# Properties predicted by machine learning (not calculations)

- VGeTaN4 (P4_122): ML-r2SCAN meta-GGA shear modulus 148 GPa
- Al3RhMn2O8 (R-3m): ML-r²SCAN+U mean electron mass 2.1 electron masses
- sodium dichromate(VI) (P-1), (001) face: ML-r2SCAN meta-GGA ionization potential 7.6 eV
- WNbSc2O4F8 (C2/m): ML-r²SCAN+U+rVV10 energy of formation -3.4 eV per atom
- Ga4ZnMgIr6 (P4mm), (001) face: ML-DFT (PBEsol) surface energy 1.9 J/m²
- CaO(100)/Ga2AsP(100) [zincblende (110)] heterostructure: ML-r²SCAN+rVV10 with HSE06 band edges valence offset (film less substrate) -2.1 eV
- Zn2IrCa2 (C2/m): ML-r2SCAN meta-GGA estimated band gap 0.0 eV
- amorphous B0.69Hf0.18Si0.13OxNy (N/(N+O) = 0.45): ML-r²SCAN+rVV10 (remark: a learned potential made the glass) formation energy -2.0 eV/atom
- Hf3Ta3C5 (Cm), (010) surface: ML-r2SCAN meta-GGA work function 3.5 eV
- HfGeSeS3 (Cmc21): ML-r²SCAN+rVV10 estimated band gap 1.0 eV
- AlBe4Pt (P6_3mc): ML-r2SCAN meta-GGA bulk modulus 165 GPa
- amorphous Si0.89Mg0.11OxNy (N/(N+O) = 0.09): ML-r2SCAN meta-GGA (remark: a learned potential made the glass) estimated gap with tail states 4.1 eV
- BeAg2SiS4 (I-4), hydrogen at an interstitial site: an ML model of the study of a defect (r²SCAN, against HSE06's band edges) (remark: further charges may be stable) defect's formation energy in mid-gap, under the growth that favours it 2.0 eV
- CaRuZn3 (Cmcm): ML-r2SCAN meta-GGA energy of formation -0.2 eV per atom
- MgCo6As2Au2 (I4/m): ML-HSE06 hybrid DFT estimated band gap 0.0 eV
- InCsTe2 (I-4m2): ML-r²SCAN+rVV10 energy of formation -0.9 eV per atom
- Fm-3m NbN(100) on Pm-3m ScF3(100): ML-r²SCAN+rVV10 with HSE06 band edges (remark: this method failed a lab check) electron barrier 1.3 eV
- Ta5Ba5S17 (Pnnm), (010) face: ML-r2SCAN meta-GGA work function 4.1 eV
- YGa2Ru2La2 (C2/m): ML-r2SCAN meta-GGA shear modulus 22 GPa
- TaHfV2O6 (Fm-3m): ML-r²SCAN+rVV10 bulk modulus 217 GPa
- NaSrHfSbO6 (F-43m): ML-r2SCAN meta-GGA energy of formation -2.7 eV per atom
- ZrC on 6H-SiC(0001): ML-r2SCAN meta-GGA interface energy 1.9 J/m²
- Zn5CdSe4Br4 (P222): ML-HSE06 hybrid DFT estimated band gap 2.8 eV
- Nb2Zr2N3 (Pmma), (100) face: ML-r2SCAN meta-GGA surface energy 2.0 J/m²
- Dy2PtC2 (I4/mmm), (110) surface: ML-r2SCAN meta-GGA surface energy 1.1 J/m²
- ZrMn2O8 (P-3m1): ML-HSE06 hybrid DFT estimated band gap 0.4 eV
- RaCa2O3 (P-3m1): ML-r²SCAN, averaged at 300 K, over all directions mean hole mass 1.5 mₑ
- Nb4N5 on ZnO(0001): ML-r²SCAN with HSE06 band edges (remark: this method failed a lab check) electron barrier -0.4 eV
- Al(001) on SiO2(001) (α-cristobalite structure): ML-r²SCAN+rVV10 with HSE06 band edges electron barrier 2.8 eV
- Ga2Zn3S6 (R3): ML-HSE06 hybrid DFT electronic permittivity 5.2
- CoGa3 on AlN(0001): ML-r2SCAN meta-GGA interface energy 1.8 J/m²
- Y2Au4Ga3Al (P-4m2), neutral Y vacancy, Y-rich: ML-r2SCAN meta-GGA defect formation energy 3.7 eV